Formula	Functional	Remark	n-type SBH [eV]
TiSi₂(010) [Fddd] deposited on NaCl(100)	ML-r2SCAN+rVV10 with HSE06 band edges	this method failed a lab check	2.25
PdTe₂(0001) deposited on PbZrO₃(011)	ML-r2SCAN+rVV10 with HSE06 band edges	this method failed a lab check	1.68
TaSi₂(101̄0) deposited on BeO(112̄0)	ML-r2SCAN+rVV10 with HSE06 band edges	this method failed a lab check	4.55
Ta₂N(0001) deposited on AlGaN₂(010) [wurtzite (10-10)], fit 4	ML-r2SCAN+rVV10 with HSE06 band edges	this method failed a lab check	1.80
Fm-3m ThP(100) on P4/nmm BaZrN2(001)	ML-r2SCAN+rVV10 with HSE06 band edges	this method failed a lab check	0.01
Cu₂GeTe₃(010) deposited on CdAs₂(100)	ML-r2SCAN+rVV10 with HSE06 band edges	this method failed a lab check	0.39
ScPt(110) deposited on Li₂ZrF₆(101̄1)	ML-r2SCAN+rVV10 with HSE06 band edges	this method failed a lab check	1.13
P63/mcm Hf5Si3(10-10) on P42/mnm MnO2(100)	ML-r2SCAN+rVV10 with HSE06 band edges	this method failed a lab check	0.09
Pm-3m ScRh3(111) on Pmc21 AlInN2(110) [wurtzite (10-10)]	ML-r2SCAN+rVV10 with HSE06 band edges	this method failed a lab check	0.54
FeRh(110) deposited on InSb(110)	ML-r2SCAN+rVV10 with HSE06 band edges	this method failed a lab check	-0.37
Re(101̄0) deposited on GeS(100)	ML-r2SCAN+rVV10 with HSE06 band edges	this method failed a lab check	0.68
Fm-3m LaBi(100) on P63mc BeO(10-10)	ML-r2SCAN+rVV10 with HSE06 band edges	this method failed a lab check	4.62